Approximate values: calculated results with some random noise added.

Modelling the (B_Si + v_N) complex in sinoite (Si₂N₂O) (remark: B_Si–v_N can rearrange into a lower defect; v_N(0) can rearrange into a lower defect; v_N can rearrange into a lower defect) with approximate HSE, one finds that the E_bind for neutral pair from neutral constituents (positive if bound) is about 5.26 eV.
The entry for the (Al_Ge + Hf_Ge) complex in alpha-quartz GeO₂ records the approximate HSE E_bind for neutral pair from neutral constituents (positive if bound) as 0.13 eV.
With approximate HSE, the E_bind for neutral pair from neutral constituents (positive if bound) for S on P's site next to S on P's site in zinc-blende GaP (F-43m) (remark: the host may rearrange around S_P–S_P(0)) is about 0.9 eV.
Approximate HSE E_bind for neutral pair from neutral constituents (positive if bound) for Sc on Hf's site next to Y on Hf's site in HfO2 (Pca21) (remark: the host may rearrange around Sc_Hf–Y_Hf(0)): about 0.79 eV.
According to approximate HSE, the E_bind for neutral pair from neutral constituents (positive if bound) for the (Y_Hf + Cuᵢ) complex in m-HfO₂ equals 4.40 eV.
The approximate HSE number for the E_bind for neutral pair from neutral constituents (positive if bound) of the (F_C + P_Si) complex in 4H-SiC (P6₃mc) is about 2.1 eV.
Result for the (B_Ga + Mg_Ga) complex in GaAs, approximate HSE level, E_bind for neutral pair from neutral constituents (positive if bound): -0.3 eV.
Question: For Ge on Si's site next to interstitial Fe in diamond cubic Si (Fd-3m), what is the E_bind for neutral pair from neutral constituents (positive if bound) in approximate HSE? Answer: 0.79 eV.
For the E_bind for neutral pair from neutral constituents (positive if bound) for Sr on La's site next to a vacancy of La in rhombohedral LaAlO3 (R-3c) (remark: Sr_La–v_La(0) has rearranged away from the named sites; the host may rearrange around Sr_La–v_La(0)), the approximate HSE value is 1.2 eV.
Density functional theory with approximate HSE puts the E_bind for neutral pair from neutral constituents (positive if bound) for the (B_Si + P_Si) complex in 4H-SiC at about 3.41 eV.
The E_bind for neutral pair from neutral constituents (positive if bound) that approximate HSE assigns to the (C_B + v_B) complex in c-BN is about 4.87 eV.
In this work, the E_bind for neutral pair from neutral constituents (positive if bound) for the (P_S + P_S) complex in molybdenite (MoS₂) (P6₃/mmc) (remark: P_S–P_S(0) has its parts in two layers) at the approximate HSE level is 0.49 eV.
Next is the (C_O + Hᵢ) complex in HfZrO₄ (Pc, chemically ordered alloy), where approximate HSE puts the E_bind for neutral pair from neutral constituents (positive if bound) at about 3.91 eV.
Approximate HSE E_bind for neutral pair from neutral constituents (positive if bound) for the (C_As + Hᵢ) complex in AlAs: 2.60 eV.
